NaIn2B23H26 (space group C2); ML-DFT (r2SCAN); effective mass (holes) 6 m_e
NbRh on AlGaSb2(001); ML-DFT (r2SCAN); interfacial energy σ 0.3 J m-2